Output of a DFT surrogate for known or invented materials:

[ML-r2SCAN+rVV10] amorphous Hf56La25Al10Ba9 oxynitride with 17% N (remark: a learned potential made the glass): formation energy = -3.29 eV/atom
[ML-r²SCAN] amorphous Ni60Nb27W13 (remark: a learned potential made the glass): formation energy = -0.01 eV/atom
[ML-r2SCAN+rVV10] amorphous silicon boron oxynitride (B/(Si+B) = 0.34, N/(N+O) = 0.71) (remark: a learned potential made the glass): formation energy = -1.46 eV/atom
[ML-r2SCAN+rVV10] amorphous Sr0.71Nb0.29O1.435 (remark: a learned potential made the glass): formation energy = -3.12 eV/atom
[ML-r²SCAN] amorphous Fe0.4Ir0.21Bi0.11B0.28 (remark: a learned potential made the glass): formation energy = 0.04 eV/atom
[ML-r2SCAN+rVV10] amorphous Ge0.47Te0.28Se0.25 (remark: a learned potential made the glass): formation energy = -0.03 eV/atom
[ML-r2SCAN+rVV10] amorphous Sb17Ge14Se26Te43 (remark: a learned potential made the glass): formation energy = -0.05 eV/atom
[ML-r2SCAN+rVV10] amorphous Sn0.67Ge0.22In0.11O1.945 (remark: a learned potential made the glass): formation energy = -1.72 eV/atom
[ML-r2SCAN+rVV10] amorphous Ta83H17 at 2.633 g/cm³ (remark: a learned potential made the glass): formation energy = 0.31 eV/atom
[ML-r2SCAN+rVV10] amorphous Si67P16La9Ca8 oxide (remark: a learned potential made the glass): formation energy = -2.98 eV/atom
[ML-r2SCAN+rVV10] amorphous Sb0.34S0.66 (remark: a learned potential made the glass): formation energy = -0.15 eV/atom
[ML-r2SCAN+rVV10] amorphous Ge-H (14 at.% H, balance Ge, ρ = 2.258 g/cm³) (remark: a learned potential made the glass): formation energy = 0.32 eV/atom
[ML-r²SCAN] amorphous Mo0.52Ta0.38Ni0.1 (remark: a learned potential made the glass): formation energy = 0.18 eV/atom
[ML-r²SCAN] amorphous Fe0.7Co0.19B0.11 (remark: a learned potential made the glass): formation energy = 0.06 eV/atom
[ML-r2SCAN+rVV10] amorphous Bi0.41Zn0.42In0.17O1.29 (remark: a learned potential made the glass): formation energy = -1.45 eV/atom
[ML-r²SCAN] amorphous Zr0.56P0.44 (remark: a learned potential made the glass): formation energy = -1.09 eV/atom
[ML-r2SCAN+rVV10] amorphous silicon gallium titanium oxynitride (Ga/(Si+Ga+Ti) = 0.17, Ti/(Si+Ga+Ti) = 0.16, N/(N+O) = 0.38) (remark: a learned potential made the glass): formation energy = -2.11 eV/atom
[ML-r2SCAN+rVV10] amorphous Al74Y14B12 oxide (remark: a learned potential made the glass): formation energy = -3.24 eV/atom
[ML-r2SCAN+rVV10] amorphous B-H (48 at.% H, balance B, ρ = 1.766 g/cm³) (remark: a learned potential made the glass): formation energy = 0.03 eV/atom
[ML-r²SCAN] amorphous Co0.71Pb0.16P0.13 (remark: a learned potential made the glass): formation energy = 0.08 eV/atom
[ML-r2SCAN+rVV10] amorphous Al0.48Sn0.21Ge0.1S0.21 (remark: a learned potential made the glass): formation energy = -0.29 eV/atom
[ML-r2SCAN+rVV10] amorphous As54Ge29Si17 oxide (remark: a learned potential made the glass): formation energy = -1.83 eV/atom
[ML-r²SCAN] amorphous Fe57B24Cu19 (remark: a learned potential made the glass): formation energy = 0.07 eV/atom
[ML-r2SCAN+rVV10] amorphous Zn47Se53 (remark: a learned potential made the glass): formation energy = -0.67 eV/atom